Surrogate-model predictions

Calculations on the Cr3C2(100)/ZnAl2Se4(100) interface with ML-r2SCAN+rVV10 (remark: this method failed a lab check: work of separation) yield an ideal work of separation of 1.7 J m⁻².